Estimated by a model fitted to DFT

compound; theory; remark; work of separation W_sep [J m-2]
VB₂(101̄1) [P6/mmm] covered by NbIr₃(110) [Pm3̄m]; ML-estimated r2SCAN+rVV10; -; 4.49
Pm-3n Mo3Ge(100) on I41/amd MoB(001); ML-estimated r2SCAN+rVV10; -; 4.13
Fm-3m NdSb(100) on Fm-3m TiN(100); ML-estimated r2SCAN+rVV10; -; 0.88
InS(100) [Pnnm] covered by VFeSb(110) [F4̄3m]; ML-estimated r2SCAN+rVV10; -; 1.69
Zr₂Ni(101) [I4/mcm] covered by Mg(0001) [P6₃/mmc]; ML-estimated r2SCAN+rVV10; -; 2
TiPtSn(110) [F4̄3m] covered by CuAl(112̄) [C2/m]; ML-estimated r2SCAN+rVV10; this method failed a lab check: work of separation; 2.84
SrCuAs(0001) [P6₃/mmc] covered by PdCoO₂(0001) [R3̄m]; ML-estimated r2SCAN+rVV10; this method failed a lab check: work of separation; 2.61
CuI(110) [F4̄3m] covered by PbF₂(110) [Fm3̄m]; ML-estimated r2SCAN+rVV10; -; 0.42